Estimated by a model fitted to DFT

compound & symmetry & system & method & remark & result \\
\hline
corundum (Al2O3) & - & (Li_Al–La_Al) defect complex & ML-estimated HSE06 & shallow levels aren't counted & transition level below conduction band (+2/+1) 7.82 eV \\
m-O2Zr & - & (Be_Zr–As_O) defect complex & ML-predicted HSE06 & shallow levels aren't counted & transition level below conduction band (+1/-1) 2.19 eV \\
low quartz (O2Si) & - & (Li_i–C_O) defect complex & ML-predicted HSE06 & shallow levels aren't counted & transition level below conduction band (+2/+1) 6.52 eV \\
rutile SnO2 & P42/mnm & Sc on Sn's site next to Y on Sn's site & ML-estimated HSE06 & shallow levels aren't counted & transition level below conduction band (+1/0) 2.18 eV \\
beta-N4Si3 & - & (N_Si–Ga_Si) defect complex & ML-HSE06 & shallow levels aren't counted & transition level below conduction band (+1/0) 5.14 eV \\
ordered Hf0.5Zr0.5O2 & Pc & (W_Hf–Mg_Zr) defect complex, ordered arrangement of the alloy atoms & ML-predicted HSE06 & shallow levels aren't counted & transition level below conduction band (-3/-5) 0.31 eV \\
zircon-type HfO4Si & - & (Cl_i–N_O) defect complex & estimated HSE06 & shallow levels aren't counted & transition level below conduction band (0/-1) 2.68 eV \\
m-HfO2 & - & (Mg_Hf–B_Hf) defect complex & ML-predicted HSE06 & shallow levels aren't counted & transition level below conduction band (-3/-4) 0.05 eV \\
N2OSi2 & Cmc21 & (Cu_i–B_Si) defect complex & ML-predicted HSE06 & shallow levels aren't counted & transition level below conduction band (0/-2) 1.07 eV \\
4H-CSi & - & (Sn_C–Ga_Si) defect complex & ML-estimated HSE06 & shallow levels aren't counted & transition level below conduction band (+2/+1) 3.11 eV \\
cubic In2O3 & - & (Co_i–Va_In) defect complex & estimated HSE06 & shallow levels aren't counted & transition level below conduction band (+1/0) 1.04 eV \\
B1 MgO & - & (N_O–Ga_O) defect complex & estimated HSE06 & shallow levels aren't counted & transition level below conduction band (-1/-2) 2.02 eV \\
c-Si & - & (Ni_i–F_i) defect complex & ML-predicted HSE06 & shallow levels aren't counted & transition level below conduction band (+1/-1) 0.41 eV \\
wurtzite AlN & P63mc & (W_Al–As_N) defect complex & ML-estimated HSE06 & shallow levels aren't counted & transition level below conduction band (+2/+1) 3.12 eV \\
C-type O3Sc2 & - & (Va_Sc–Ca_Sc) defect complex & ML-HSE06 & shallow levels aren't counted & transition level below conduction band (0/-1) 4.19 eV \\
hexagonal BN & - & (Be_B–As_N) defect complex & ML-HSE06 & shallow levels aren't counted & transition level below conduction band (+3/+1) 5.07 eV \\